A fitted model's guesses for known or invented materials (not simulated directly)

film of Ni (001) on rhombohedral perovskite-structured LaAlO3 (10−10) by ML-r²SCAN+rVV10 (remark: this method failed a lab check) -> work of separation 1.45 J/m²